rutile-type IrO<sub>2</sub>(101) contact to zircon GdVO<sub>4</sub>(110) / ML-r²SCAN+rVV10 with HSE06 band edges (remark: this method failed a lab check; 4f levels left out) / Schottky barrier Φ<sub>n</sub>: 1.27 eV
P63/mmc Nb2AlC(10-10) on Pnma TlF3(010) / ML-r²SCAN+rVV10 with HSE06 band edges (remark: this method failed a lab check) / Schottky barrier Φ<sub>n</sub>: -0.66 eV
tetragonal TiAl(110) contact to hexagonal BaAgSb(10-12) / ML-r²SCAN+rVV10 with HSE06 band edges (remark: this method failed a lab check) / Schottky barrier Φ<sub>n</sub>: 0.34 eV
rhombohedral Bi(01-12) contact to orthorhombic MgGeN<sub>2</sub>(010) / ML-r²SCAN+rVV10 with HSE06 band edges (remark: this method failed a lab check) / Schottky barrier Φ<sub>n</sub>: 1.98 eV
tetragonal CoSn<sub>2</sub>(110) contact to tetragonal KAgO(110), fit 2 / ML-r²SCAN+rVV10 with HSE06 band edges (remark: this method failed a lab check) / Schottky barrier Φ<sub>n</sub>: 0.71 eV
fcc Cu(111) contact to tetragonal XeIF<sub>7</sub>(112), fit 4 / ML-r²SCAN+rVV10 with HSE06 band edges (remark: this method failed a lab check) / Schottky barrier Φ<sub>n</sub>: 1.36 eV
rhombohedral PtTe(0001) contact to rhombohedral CaCO<sub>3</sub>(0001) / ML-r²SCAN+rVV10 with HSE06 band edges (remark: this method failed a lab check) / Schottky barrier Φ<sub>n</sub>: 4.57 eV
ζ-Fe2N-type W<sub>2</sub>C(010) contact to orthorhombic perovskite BaTiO<sub>3</sub>(100) / ML-r²SCAN+rVV10 with HSE06 band edges (remark: this method failed a lab check) / Schottky barrier Φ<sub>n</sub>: 0.40 eV
monoclinic TaSe<sub>3</sub>(001) contact to tetragonal MgF<sub>2</sub>(101) / ML-r²SCAN+rVV10 with HSE06 band edges (remark: this method failed a lab check) / Schottky barrier Φ<sub>n</sub>: 4.55 eV
orthorhombic TiGe<sub>2</sub>(010) contact to cubic GaN(110) / ML-r²SCAN+rVV10 with HSE06 band edges (remark: this method failed a lab check) / Schottky barrier Φ<sub>n</sub>: 0.77 eV
cubic LaS(100) contact to rhombohedral Bi<sub>2</sub>Se<sub>3</sub>(0001) / ML-r²SCAN+rVV10 with HSE06 band edges (remark: this method failed a lab check) / Schottky barrier Φ<sub>n</sub>: -0.98 eV
P63mc MoN(10-10) on I4/mmm Ba2PbO4(001) / ML-r²SCAN+rVV10 with HSE06 band edges (remark: this method failed a lab check) / Schottky barrier Φ<sub>n</sub>: -0.25 eV
face-centered cubic Rh(100) contact to cubic BeSe(110) / ML-r²SCAN+rVV10 with HSE06 band edges (remark: this method failed a lab check) / Schottky barrier Φ<sub>n</sub>: 1.60 eV
hexagonal MoP(10-10) contact to rhombohedral Bi<sub>2</sub>Te<sub>3</sub>(0001) / ML-r²SCAN+rVV10 with HSE06 band edges (remark: this method failed a lab check) / Schottky barrier Φ<sub>n</sub>: -0.43 eV
tetragonal MnIr(110) contact to monoclinic As<sub>2</sub>Te<sub>3</sub>(001) / ML-r²SCAN+rVV10 with HSE06 band edges (remark: this method failed a lab check) / Schottky barrier Φ<sub>n</sub>: 0.11 eV
cubic Mo<sub>3</sub>Ge(111) contact to orthorhombic SrZnO<sub>2</sub>(001) / ML-r²SCAN+rVV10 with HSE06 band edges (remark: this method failed a lab check) / Schottky barrier Φ<sub>n</sub>: 0.76 eV
face-centered cubic Th(100) contact to cubic CrN(100) / ML-r²SCAN+rVV10 with HSE06 band edges (remark: this method failed a lab check) / Schottky barrier Φ<sub>n</sub>: 0.48 eV
tetragonal NbP(001) contact to orthorhombic PtGeSe(010) / ML-r²SCAN+rVV10 with HSE06 band edges (remark: this method failed a lab check) / Schottky barrier Φ<sub>n</sub>: 0.29 eV
CsCl-type VTc(100) contact to tetragonal SnO(001) / ML-r²SCAN+rVV10 with HSE06 band edges (remark: this method failed a lab check) / Schottky barrier Φ<sub>n</sub>: 0.03 eV
I-43d Cu15Si4(100) on P43212 SiO2(001) / ML-r²SCAN+rVV10 with HSE06 band edges (remark: this method failed a lab check) / Schottky barrier Φ<sub>n</sub>: 3.48 eV
cubic YSe(100) contact to tetragonal CdSnP<sub>2</sub>(100) / ML-r²SCAN+rVV10 with HSE06 band edges (remark: this method failed a lab check) / Schottky barrier Φ<sub>n</sub>: 0.29 eV
C49 ZrSi<sub>2</sub>(021) contact to chalcopyrite-type ZnSnSb<sub>2</sub>(110) / ML-r²SCAN+rVV10 with HSE06 band edges (remark: this method failed a lab check) / Schottky barrier Φ<sub>n</sub>: 0.11 eV
Fm-3m Co2MnGe(110) on C2/m As2Te3(100) / ML-r²SCAN+rVV10 with HSE06 band edges (remark: this method failed a lab check) / Schottky barrier Φ<sub>n</sub>: 0.22 eV
CrSi2-type NbGe<sub>2</sub>(10-10) contact to α-Li<sub>2</sub>O(111) / ML-r²SCAN+rVV10 with HSE06 band edges (remark: this method failed a lab check) / Schottky barrier Φ<sub>n</sub>: 3.23 eV